1. IrSbSe (P2_13), H(i) defect, defect formation energy minimized over growth conditions: ML-r²SCAN with HSE06 band edges (remark: further charges may be stable) E_form at the VBM (q = +1) 0.53 eV
2. Sr2TiGe2O8 (P4bm): ML-DFT-r2SCAN energy of cohesion 5.71 eV atom⁻¹